Estimated by a model fitted to DFT

A complex of strontium on the yttrium site and interstitial cobalt in cubic Y2O3 was studied in ML-estimated HSE06 (remark: shallow levels aren't counted), where its energy of the +1/0 transition above the valence band top equals 2.7 eV.
The chlorine interstitial neighboring the vanadium interstitial in c-Si was studied in surrogate DFT-HSE06 (remark: shallow levels aren't counted), where its transition level above valence band (+1/0) equals 0.73 eV.
A N_i interstitial beside a phosphorus atom occupying an oxygen site in wurtzite BeO was studied in ML-HSE06 (remark: shallow levels aren't counted), where its transition level above valence band (-1/-2) equals 5.31 eV.
Within ML-HSE06, the nearest-neighbour configuration of N occupying one O site and substitutional Lu on the Hf site in monoclinic HfO2 (remark: shallow levels aren't counted) is found to have a ε(+1/-2) − E_V of 2.08 eV.
Within ML-estimated HSE06, a single O vacancy next to Mn at an interstitial site in beta-Ga2O3 (remark: shallow levels aren't counted) is found to have a +1/0 level, VBM-referenced of 3.62 eV.
Within surrogate HSE06, Ga occupying one O site with substitutional Sc on the Zr site as its nearest neighbour in m-ZrO2 (remark: shallow levels aren't counted) is found to have a -1/-2 charge-state transition energy above the VBM of 3.52 eV.
A complex of C-site vanadium and Si-site Cl in 4H-carborundum was studied in surrogate HSE06 (remark: shallow levels aren't counted), where its (+3/+2) thermodynamic transition level above the valence band edge equals 0.53 eV.
A complex of substitutional I on the O site and H at an interstitial site at nearest-neighbour separation in rutile SnO2 was studied in ML-estimated HSE06 (remark: shallow levels aren't counted), where its +4/+2 charge-state transition energy above the VBM equals 0.09 eV.